Estimates for ideal, clean interfaces

compound & method & remark & interfacial work of separation [J/m²] \\
\hline
CuPd(110)/Ti-terminated 312 MAX-type Ti$_3$AlC$_2$(0001) & ML-estimated r²SCAN+rVV10 & this method has passed no lab check, and failed one on pairs that react & 4.7 \\
cubic BaNbO$_3$(110)/FeB-type ZrGe(001) interface & ML-estimated r²SCAN+rVV10 & - & 1.17 \\
cubic RuAl(100)/hexagonal Ho(10$\bar{1}$0) interface & ML-estimated r²SCAN+rVV10 & - & 4.81 \\
tetragonal Zr$_3$Ge(100)/tetragonal CoPt(001) interface & ML-estimated r²SCAN+rVV10 & - & 4.53 \\
Ga(010)/MnP-type NiSi(210) & ML-estimated r²SCAN+rVV10 & this method has passed no lab check, and failed one on pairs that react & 2.25 \\
Fm-3m Na2Se(111) on P63mc CdSe(10-10) & ML-estimated r²SCAN+rVV10 & - & 0.41 \\
Cu$_3$Au(111)/Pd-terminated delafossite-type PdCoO$_2$(0001) & ML-estimated r²SCAN+rVV10 & this method has passed no lab check, and failed one on pairs that react & 3.87 \\
P21/c Pd7Se2(100) on R-3m NaRhO2(0001) & ML-estimated r²SCAN+rVV10 & this method failed a lab check: work of separation & 1.14 \\
cubic Fe(110)/hexagonal TiB$_2$(10$\bar{1}$2) interface & ML-estimated r²SCAN+rVV10 & - & 4.04 \\
orthorhombic CrB(111)/hexagonal FeSn(10$\bar{1}$0) interface & ML-estimated r²SCAN+rVV10 & - & 2.78 \\
fcc Ag(100)/cubic Ge(111) interface & ML-estimated r²SCAN+rVV10 & this method failed a lab check: work of separation & 1.93 \\
Mn5Si3-type Y$_5$Si$_3$(0001)/rhombohedral ZnGeO$_3$(0001) interface & ML-estimated r²SCAN+rVV10 & this method failed a lab check: work of separation & 2.73 \\
cubic YSb(100)/cubic Ir(111) interface & ML-estimated r²SCAN+rVV10 & - & 2.82 \\
trigonal Ti$_3$O(10$\bar{1}$1)/tetragonal Cu$_2$CdSnS$_4$(103) interface & ML-estimated r²SCAN+rVV10 & this method failed a lab check: work of separation & 3.38 \\
cubic TmAu(100)/trigonal Ta$_2$C(0001) interface & ML-estimated r²SCAN+rVV10 & - & 3.71 \\
rhombohedral AgScO$_2$(0001)/monoclinic Ag$_2$SiS$_3$(10$\bar{1}$) interface & ML-estimated r²SCAN+rVV10 & - & 0.94 \\
Fm-3m Al(111) on P21/c PrCuS2(001) & ML-estimated r²SCAN+rVV10 & this method failed a lab check: work of separation & 0.86 \\
hexagonal Pt$_2$Ge(10$\bar{1}$0)/tetragonal Ta$_2$B(211) interface & ML-estimated r²SCAN+rVV10 & - & 4.45 \\
hexagonal C(0001)/trigonal Li$_2$CeP$_2$(0001) interface & ML-estimated r²SCAN+rVV10 & this method failed a lab check: work of separation & 0.31 \\
hcp Os(0001)/rhombohedral Sb$_2$Te$_2$Se(0001) interface & ML-estimated r²SCAN+rVV10 & this method failed a lab check: work of separation & 1.52 \\
hexagonal WC(10$\bar{1}$0)/MAX-phase Zr$_2$InN(0001) interface & ML-estimated r²SCAN+rVV10 & - & 5.57 \\
cubic BAs(111)B/orthorhombic Ca$_3$GeO(110) interface & ML-estimated r²SCAN+rVV10 & - & 1.88 \\
tetragonal ZrH$_2$(101)/orthorhombic Gd$_3$GaO$_6$(110) interface & ML-estimated r²SCAN+rVV10 & this method failed a lab check: work of separation & 1.16 \\
marcasite-type CuSe$_2$(010)/tetragonal ZrO$_2$(100) interface & ML-estimated r²SCAN+rVV10 & this method failed a lab check: work of separation & 0.64 \\